At the ML-DFT (r2SCAN) level, Na2Mg3Cl8 (R3m) shows an electron band mass of 0.42 m₀. At the ML-r2SCAN+rVV10 with HSE06 band edges level, a film of fcc Ag(100) on cubic antiperovskite Ca$_3$PN(100) (remark: this method failed a lab check) shows an electron Schottky barrier of 1.38 eV.